crystal  method  remark  static dielectric constant ε0
a-SiO2-Al2O3-ZrO2-TiO2 (25.9 mol% ZrO2, 17.6 mol% Al2O3 and 14.1 mol% TiO2, balance SiO2)  ML-DFT-r2SCAN  a learned potential made the glass  10
a-Ba0.5Hf0.34B0.16OxNy (N/(N+O) = 0.47)  ML-DFT-r2SCAN  a learned potential made the glass  16
a-S72In23Sb5  ML-DFT-r2SCAN  a learned potential made the glass  14
a-SnO2-WO3-GeO2-In2O3 (17.6 mol% WO3, 12.4 mol% GeO2 and 3.6 mol% In2O3, balance SnO2)  ML-DFT-r2SCAN  a learned potential made the glass  14
a-Al0.81Ge0.19OxNy (N/(N+O) = 0.47)  ML-DFT-r2SCAN  a learned potential made the glass  10
a-Si0.84Ca0.16OxNy (N/(N+O) = 0.21)  ML-DFT-r2SCAN  a learned potential made the glass  6.4
a-H0.5B0.2N0.18C0.12 (ρ = 2.329 g/cm³)  ML-DFT-r2SCAN  a learned potential made the glass  6.2
amorphous Ge24Si11Sb5Te60  ML-DFT-r2SCAN  a learned potential made the glass  22
a-SiO2-ZnO-WO3-In2O3 (27.1 mol% ZnO, 20.8 mol% WO3 and 4.2 mol% In2O3, balance SiO2)  ML-DFT-r2SCAN  a learned potential made the glass  7.3
amorphous ZrO2/B2O3-doped SiO2 (12.6 mol% ZrO2 and 4.7 mol% B2O3)  ML-DFT-r2SCAN  a learned potential made the glass  4.7
a-Al2O3-HfO2-BaO (34.2 mol% Al2O3 and 26.8 mol% BaO, balance HfO2)  ML-DFT-r2SCAN  a learned potential made the glass  12
a-Ge52S31Te17  ML-DFT-r2SCAN  a learned potential made the glass  24